monolayer PdS2 on Ir(100) was studied in ML-r2SCAN+rVV10, where its unrelaxed work of separation equals 2.7 J/m².
monolayer ZrSe2 on Bi(01-12) was studied in ML-r2SCAN+rVV10, where its unrelaxed work of separation equals 0.4 J/m².
Within ML-r2SCAN+rVV10, VTe$_2$/ML MoSSe (Se side down) is found to have a unrelaxed work of separation of 0.3 J/m².
Within ML-r2SCAN+rVV10, monolayer GaS on Pb(111) is found to have a unrelaxed work of separation of 0.3 J/m².
As (01$\bar{1}$2)/ML PtS$_2$ was studied in ML-r2SCAN+rVV10, where its unrelaxed work of separation equals 0.4 J/m².
Within ML-r2SCAN+rVV10, monolayer GaS on Al(100) is found to have a unrelaxed work of separation of 0.3 J/m².
WSi$_2$ (110)/ML Bi$_2$Se$_3$ was studied in ML-r2SCAN+rVV10, where its unrelaxed work of separation equals 1.5 J/m².
Within ML-r2SCAN+rVV10, monolayer PdSe2 on Re(0001) is found to have a unrelaxed work of separation of 4.0 J/m².
Within ML-r2SCAN+rVV10, Pb (111)/ML GaTe is found to have a unrelaxed work of separation of 0.3 J/m².
Bi (0001)/ML SnSe$_2$ was studied in ML-r2SCAN+rVV10, where its unrelaxed work of separation equals 0.4 J/m².
Y (0001)/ML PbI$_2$ was studied in ML-r2SCAN+rVV10, where its unrelaxed work of separation equals 3.1 J/m².
Within ML-r2SCAN+rVV10, Ti$_3$C$_2$Cl$_2$/ML PbI$_2$ is found to have a unrelaxed work of separation of 0.2 J/m².
monolayer InSe on IrTe2 was studied in ML-r2SCAN+rVV10, where its unrelaxed work of separation equals 0.3 J/m².
Within ML-r2SCAN+rVV10, monolayer MoS2 on Ti3C2Cl2 is found to have a unrelaxed work of separation of 0.3 J/m².
ZrSiS/ML phosphorene was studied in ML-r2SCAN+rVV10, where its unrelaxed work of separation equals 0.3 J/m².
Rh (100)/ML InSe was studied in ML-r2SCAN+rVV10, where its unrelaxed work of separation equals 1.9 J/m².
Within ML-r2SCAN+rVV10, Pd (111)/ML phosphorene is found to have a unrelaxed work of separation of 2.8 J/m².
Cu (110)/ML ZrSe$_2$ was studied in ML-r2SCAN+rVV10, where its unrelaxed work of separation equals 1.1 J/m².
NbC (100)/ML antimonene was studied in ML-r2SCAN+rVV10, where its unrelaxed work of separation equals 0.8 J/m².
Within ML-r2SCAN+rVV10, Au (100)/ML BiOI is found to have a unrelaxed work of separation of 0.5 J/m².
Within ML-r2SCAN+rVV10, graphite/ML GaSe is found to have a unrelaxed work of separation of 0.3 J/m².
ZrC (100)/ML WSi$_2$N$_4$ was studied in ML-r2SCAN+rVV10, where its unrelaxed work of separation equals 0.4 J/m².
monolayer arsenene on Os(10-10) was studied in ML-r2SCAN+rVV10, where its unrelaxed work of separation equals 3.2 J/m².
TiS$_2$/ML PtTe$_2$ was studied in ML-r2SCAN+rVV10, where its unrelaxed work of separation equals 0.3 J/m².
Pd (100)/ML MoTe$_2$ was studied in ML-r2SCAN+rVV10, where its unrelaxed work of separation equals 1.7 J/m².
Ti$_3$C$_2$Cl$_2$/ML TiS$_3$ was studied in ML-r2SCAN+rVV10, where its unrelaxed work of separation equals 0.3 J/m².
Within ML-r2SCAN+rVV10, Re (10$\bar{1}$0)/ML BiOI is found to have a unrelaxed work of separation of 0.8 J/m².
monolayer GeSe on Pt3Sn(111) was studied in ML-r2SCAN+rVV10, where its unrelaxed work of separation equals 1.7 J/m².
monolayer HfS2 on HfN(100) was studied in ML-r2SCAN+rVV10, where its unrelaxed work of separation equals 2.0 J/m².
monolayer WSSe (Se side down) on PtTe2 was studied in ML-r2SCAN+rVV10, where its unrelaxed work of separation equals 0.3 J/m².
Within ML-r2SCAN+rVV10, In (001)/ML ZrNCl is found to have a unrelaxed work of separation of 0.3 J/m².
Au (111)/ML ZrS$_2$ was studied in ML-r2SCAN+rVV10, where its unrelaxed work of separation equals 0.6 J/m².